Approximate values from a learned model for possibly hypothetical materials (not first-principles results):

Cd(0001)/single-layer MoSSe (S side down)
functional: ML-r2SCAN+rVV10
unrelaxed work of separation: 0.51 J/m²

Co(0001)/single-layer PbI2
functional: ML-r2SCAN+rVV10
unrelaxed work of separation: 0.59 J/m²

Os(0001)/single-layer BiOCl
functional: ML-r2SCAN+rVV10
unrelaxed work of separation: 0.46 J/m²

PdBi2/single-layer MoS2
functional: ML-r2SCAN+rVV10
unrelaxed work of separation: 0.37 J/m²

monolayer TiS3 on NbSe2
functional: ML-r2SCAN+rVV10
unrelaxed work of separation: 0.29 J/m²

NbS2/single-layer ZrS3
functional: ML-r2SCAN+rVV10
unrelaxed work of separation: 0.28 J/m²

TiC(100)/single-layer Bi2Se3
functional: ML-r2SCAN+rVV10
unrelaxed work of separation: 0.43 J/m²

monolayer α-In2Se3 (octahedral In down) on TaS2
functional: ML-r2SCAN+rVV10
unrelaxed work of separation: 0.26 J/m²

Ca2N/single-layer phosphorene
functional: ML-r2SCAN+rVV10
unrelaxed work of separation: 1.83 J/m²

Zr(0001)/single-layer BiOI
functional: ML-r2SCAN+rVV10
unrelaxed work of separation: 1.17 J/m²

Ru(0001)/single-layer BiOCl
functional: ML-r2SCAN+rVV10
unrelaxed work of separation: 0.58 J/m²

monolayer ZrNCl on Cu(111)
functional: ML-r2SCAN+rVV10
unrelaxed work of separation: 0.37 J/m²